Formula; Space group; System; Method; Remark; Result
ordered YTaTe1.5Se5.5; Pbam; substitutional arsenic on the selenium site (AsSe); ML-r2SCAN with HSE06 band edges; further charges may be stable; charge-state transition level (+/0) under the CBM 1.00 eV
La(111) on a CaF2(110) substrate; -; -; ML-r2SCAN+rVV10; this method failed a lab check; work of adhesion (capped at twice the metal surface energy) 0.74 J m-2
orthorhombic Pt2Ge3(100) with a hexagonal Ta2AlC(0001) overlayer; -; -; ML-r2SCAN+rVV10; -; shortest distance across the interface 2.55 angstrom
MgFe3Al2V(PO4)6; P1; -; ML-r2SCAN+U; -; density-of-states mass of conduction electrons 18.6 m_0
fcc Cu(100) on orthorhombic Sr2Ge(001); -; -; ML-r2SCAN+rVV10 with HSE06 band edges; this method failed a lab check; E_F − E_v at the interface 0.35 eV
Y2S3; Pnma; at T = 300 K; ML-DFT-r2SCAN; -; 4ph percentage of the scattering rate of heat-carrying modes 5.27
La14ScZn; P-6m2; -; ML-DFT-r2SCAN; -; width of the photon-energy range with hyperbolic dispersion 0.000 eV
Rb3LiF4; Cmmm; -; ML-r2SCAN shifted to the HSE06 gap; -; ideal solar cell efficiency η (thickness L = 0.5 μm, direct absorption) 0.0 %